Estimates from a network trained on simulations:

Calculations on a Cu (001)/calcite-type CaCO3 (10−14) stack with ML-r2SCAN+rVV10 with HSE06 band edges yield an electron injection barrier of 3.5 eV.
With ML-r2SCAN+rVV10 with HSE06 band edges, we obtain for Ga(010) on AlF3(01−12) (rhombohedral trifluoride structure) an electron injection barrier of 2.3 eV.
With ML-r2SCAN+rVV10 with HSE06 band edges, we obtain for a Ni (001)/rock salt-type NaCl (110) stack an electron injection barrier of 2.3 eV.
Calculations on a CuAu (101)/wolframite-type MgWO4 (−111) stack with ML-r2SCAN+rVV10 with HSE06 band edges yield an electron injection barrier of 0.9 eV.
Calculations on Y(0001) on ZnWO4(010) (wolframite structure) with ML-r2SCAN+rVV10 with HSE06 band edges yield an electron injection barrier of 0.5 eV.
Calculations on a RuAl (110)/scheelite-type CaMoO4 (112) stack with ML-r2SCAN+rVV10 with HSE06 band edges yield an electron injection barrier of 0.7 eV.
Calculations on RuAl(110) on Sc2O3(110) (bixbyite structure) with ML-r2SCAN+rVV10 with HSE06 band edges yield an electron injection barrier of 2.2 eV.
With ML-r2SCAN+rVV10 with HSE06 band edges, we obtain for an Al (001)/rock salt-type CaO (110) stack an electron injection barrier of 1.2 eV.